The numbers that follow are not calculations or measurements: all are machine-learned estimates of what the specified method would give. Some random noise has been added.

The ML-DFT-r2SCAN number for the interfacial dopant segregation energy of an extra iron atom between lattice sites at the interface between PdGe (MnP type) and Si(111) (remark: an idealized interface) is -1.5 eV.
The short answer is that the ML-DFT-HSE06 binding energy (positive if they attract) (between neutral defects) for a magnesium vacancy defect adjacent to magnesium-site vanadium in magnesia is about 5.1 eV.
We consider nitrogen at an interstitial site added to a cluster of four Al substituted next to a vacancy in germanium (Ge), for which the ML-DFT-HSE06 capture energy (drop in energy on adding one neutral interstitial to the neutral cluster) is 6.55 eV.
For an interface between Re and Si(110) containing an extra manganese atom between lattice sites (remark: an idealized interface), ML-DFT-r2SCAN gives the dopant segregation energy (positive if the dopant prefers the semiconductor interior to every interface site) as -3.3 eV.
If ML-r²SCAN+rVV10 is used for Au(001) on In$_{2}$O$_{3}$(110) (bixbyite type) with carbon at 1.11 monolayer coverage where the two meet (remark: this method failed a lab check: a work of adhesion's change between two substrates), the resulting relaxed work of adhesion is 0.9 J/m^2.
We consider a single germanium atom replacing Si at the plane of contact between GdSi$_{2}$ and Si(110) (remark: an idealized interface), for which the ML-DFT-r2SCAN segregation energy is 0.0 eV.
This section concerns the Pd(001)/In$_{2}$O$_{3}$(110) (bixbyite type) interface after the addition of 2.8e14 atoms/cm² of fluorine (remark: not checked against measurements), whose relaxed work of adhesion in ML-DFT-r2SCAN is about 1.10 J/m^2.
Note that the ML-DFT-r2SCAN dopant segregation energy (best interface site relative to the semiconductor interior, negative if the interface is preferred) for tin at a site normally held by Si at the interface of Si(111) with an overlayer of TiNi$_{2}$Ga (remark: an idealized interface) is about -0.12 eV.
In the case of the Os (hcp)/Si(111) interface with boron on a host lattice site (remark: an idealized interface), the segregation energy (final minus initial energy as the dopant leaves the semiconductor interior for the best interface site) from ML-DFT-r2SCAN is -0.7 eV.
